Surrogate-model predictions

With ML-r2SCAN+rVV10, we obtain for WC-type ZrTe(101̄1) on a fcc Pd(111) substrate an interfacial work of separation of 3.75 J/m^2.
Calculations on cubic ZrIr₃(111) on a γ-AgI(100) substrate with ML-r2SCAN+rVV10 (remark: this method failed a lab check: work of separation) yield an interfacial work of separation of 1.43 J/m^2.
With ML-r2SCAN+rVV10, we obtain for cubic Ir(111) on a hexagonal NiSb(101̄1) substrate an interfacial work of separation of 3.18 J/m^2.
Calculations on Fm-3m Cu(100) on Pm-3n W(111) with ML-r2SCAN+rVV10 yield an interfacial work of separation of 4.3 J/m^2.
With ML-r2SCAN+rVV10, we obtain for orthorhombic Sr₂Ge(100) on a rhombohedral AlF₃(011̄2) substrate an interfacial work of separation of 0.69 J/m^2.
Calculations on Cmc21 SrBi2Ta2O9(100) on Fm-3m CeO2(110) with ML-r2SCAN+rVV10 yield an interfacial work of separation of 1.38 J/m^2.
Calculations on cubic Ir(100) on a rhombohedral TlErS₂(0001) substrate with ML-r2SCAN+rVV10 (remark: this method failed a lab check: work of separation) yield an interfacial work of separation of 1.07 J/m^2.
Calculations on orthorhombic Ru₄Si₃(001) on a tetragonal BaS₃(100) substrate with ML-r2SCAN+rVV10 (remark: this method failed a lab check: work of separation) yield an interfacial work of separation of 1.79 J/m^2.
With ML-r2SCAN+rVV10, we obtain for antiperovskite Ti₃InN(100) on a bcc Na(110) substrate an interfacial work of separation of 0.97 J/m^2.
With ML-r2SCAN+rVV10, we obtain for β-Mo₂N(101) on a trigonal Ag₂F(011̄1) substrate an interfacial work of separation of 3.08 J/m^2.
Calculations on half-Heusler NbFeSb(110) on a cubic GaSb(100) substrate with ML-r2SCAN+rVV10 yield an interfacial work of separation of 1.83 J/m^2.
With ML-r2SCAN+rVV10, we obtain for hexagonal Li₃As(0001) on an orthorhombic Gd₃NbO₇(100) substrate an interfacial work of separation of 1.54 J/m^2.
Calculations on rock-salt NdTe(100) on a hexagonal NbN(101̄0) substrate with ML-r2SCAN+rVV10 yield an interfacial work of separation of 1.61 J/m^2.
Calculations on kesterite Cu₂ZnSnS₄(100) on an antiperovskite K₃AuO(100) substrate with ML-r2SCAN+rVV10 yield an interfacial work of separation of 1.22 J/m^2.
With ML-r2SCAN+rVV10, we obtain for tetragonal Pd₄S(100) on a L21 Co₂FeAl(110) substrate an interfacial work of separation of 3.76 J/m^2.
Calculations on rhombohedral NiS(112̄0) on an orthorhombic Sr₂Si(100) substrate with ML-r2SCAN+rVV10 (remark: this method failed a lab check: work of separation) yield an interfacial work of separation of 1.98 J/m^2.
Calculations on cubic LaN(100) on an orthorhombic SrNb₆O₁₆(010) substrate with ML-r2SCAN+rVV10 yield an interfacial work of separation of 2.22 J/m^2.
With ML-r2SCAN+rVV10, we obtain for Pm-3m TiRe(110) on P63/mcm Ti5Si3(10-10) an interfacial work of separation of 5.39 J/m^2.
With ML-r2SCAN+rVV10, we obtain for rhombohedral Y₂C(101̄4) on a cubic ZrN(100) substrate an interfacial work of separation of 2.01 J/m^2.
With ML-r2SCAN+rVV10, we obtain for fcc Rh(100) on a tetragonal Nb₅Si₃(110) substrate an interfacial work of separation of 5.32 J/m^2.
Calculations on monoclinic Ta₂Te₃(201̄) on a rhombohedral Ge₄As₂Te₇(0001) substrate with ML-r2SCAN+rVV10 (remark: this method failed a lab check: work of separation) yield an interfacial work of separation of 0.25 J/m^2.
Calculations on Fm-3m Co2FeAl(111) on R-3m Th3N4(0001) with ML-r2SCAN+rVV10 (remark: this method failed a lab check: work of separation) yield an interfacial work of separation of 3.25 J/m^2.
With ML-r2SCAN+rVV10, we obtain for cubic Mo₃Si(100) on a cubic ZrO₂(110) substrate (remark: this method failed a lab check: work of separation) an interfacial work of separation of 1.75 J/m^2.
With ML-r2SCAN+rVV10, we obtain for P-62m SrP(10-10) on Pm-3m BaSnO3(100) an interfacial work of separation of 2.1 J/m^2.